Estimates, from a fitted model

ML-estimated band gap [electronvolts]
Ge(SnO2)2, 2.59
Sr4MgGa3Si3H7, 1.24
Sr(HO)2, 6.17
Cs2KInCl6, 4.83
Al1.3Rb0.2Se2.8, 2.33
Y2Se3 (yttrium(III) selenide), 2.22
Pb0.8Cu0.2S (Fm-3m), 0.80
Ga0.7Nd1.3O3, 4.72
Na3SBr, 3.46
Hf1.25Ti0.75SN2, 2.10
CsSn4P3O12, 3.63
Eu2CrO5, 1.99
Ni0.85Cu0.15O, 2.76
LiGa0.7In0.3Se2, 2.88
VInMnO5, 1.85
KSmZnS3, 3.15
K3NiAgAs2, 0.75
CsYbSe1.8O0.2, 2.07
CrK3S6, 1.50
Mg2Ge0.94Si0.06, 0.70
Rb4LiLaCl8, 6.90
Rb3Y0.98In0.02Si5H2O14, 6.59
AsSBr, 2.40
K2TiCu2O4, 2.58
RbAg2SbS3, 2.14
Si0.02Ge0.98, 0.74
MnCuS4N4, 2.03
Na2Cd3(SeO3)4 (P-1), 4.71
RbY0.2Ho0.8Se2 (R-3m), 3.07
Mn3As1.7V0.3O8 (P21/c), 3.07
SrYb2V2Cu2O11, 2.57
PbTe0.87Se0.13, 0.25